Machine-learning estimates, not calculations

Q: What does ML-HSE06 give for a nearest-neighbor pair of a Zr atom occupying a Ga site and Mo at a Ga site in β-Ga2O3?
A: The Fermi-level-dependent binding energy at the conduction band's bottom is 0.08 eV.

Q: What does estimated HSE06 give for a complex of an iodine atom occupying an oxygen site and zirconium at a silicon site in alpha-quartz SiO2 (space group P3221)?
A: The stabilization energy of the pair in I_O(0) + Zr_Si(-1) + e⁻ → I_O–Zr_Si(-2) is 1.6 eV.

Q: What does estimated HSE06 give for a nearest-neighbor pair of a vacancy on the Si site and Zn at a Si site in 4H-SiC?
A: The binding energy (positive if they attract) (between neutral defects) is 0.94 eV.

Q: What does ML-estimated HSE06 give for a nearest-neighbor pair of a Li interstitial and a Nb_Ge substitution in α-quartz GeO2 (space group P3121)?
A: The pair binding energy (Nb_Ge(+1) + Li_i(+1) → Nb_Ge–Li_i(+2)) is -0.58 eV.

Task: estimate the ML-estimated HSE06 result for substitutional C on the Al sublattice paired with Zr on the Al site in w-AlN.
Answer: binding energy (positive if they attract) (C_Al(0) + Zr_Al(+1) → C_Al–Zr_Al(+1)) 1 eV

Task: estimate the ML-HSE06 result for substitutional lutetium on the copper sublattice paired with molybdenum on the copper site in Cu2O (space group Pn-3m).
Answer: binding energy for Lu_Cu(+1) + Mo_Cu(0) → Lu_Cu–Mo_Cu(+1) 0.42 eV

Task: estimate the surrogate HSE06 result for the Te_N substitutional defect in the first coordination shell of interstitial Si in β-Si3N4.
Answer: energy released by the reaction Te_N(+1) + Si_i(+2) → Te_N–Si_i(+3) -1.1 eV

Task: estimate the estimated HSE06 result for a complex of C occupying one O site and W on the Hf sublattice at nearest-neighbour separation in monoclinic HfO2.
Answer: complex binding energy, C_O(-1) + W_Hf(+1) → C_O–W_Hf(0) 2.81 eV

Q: What does estimated HSE06 give for Bi substituting for Si directly beside P occupying one Si site in SiGe, ordered as zinc blende (the real alloy is random)?
A: The binding energy with the Fermi level at the valence band's top is -0.22 eV.

Q: What does ML-estimated HSE06 give for C on As's site next to P on In's site in CuAu-I ordered InGaAs2 (space group P-4m2) (an ordered alloy)?
A: The binding energy (Fermi level at the valence band's top) is 0.65 eV.

Task: estimate the ML-predicted HSE06 result for a nearest-neighbor pair of a F interstitial and a La_Si substitution in diamond cubic Si (space group Fd-3m).
Answer: reaction energy gain for La_Si(0) + F_i(-1) → La_Si–F_i(-1) 1.12 eV

Task: estimate the ML-estimated HSE06 result for a complex of cadmium on the strontium site and strontium replacing an oxygen atom in tetragonal SrTiO3 (space group I4/mcm).
Answer: energy gain upon Cd_Sr(0) + Sr_O(+2) → Cd_Sr–Sr_O(+2) 0.98 eV